B6N (space group R-3m, No. 166), evaluated at temperature T = 300 K; ML-r2SCAN; volumetric heat capacity at constant volume: 2.31 MJ/(m³ K)
V4CS5 (space group C2/m); ML-r2SCAN; average volume per atom: 15.5 Å³/atom
Al2Pt4Hf (space group P2_1/m, No. 11); ML-r2SCAN; product of resistivity and electron mean free path along the least favourable axis: 39.0 ×10⁻¹⁶ Ω m²
Cu2O (space group Pn-3m, No. 224), Cl atom occupying an O lattice site; ML-HSE06 (remark: further charges may be stable); (+/0) defect level below the bottom of the conduction band: 1.34 eV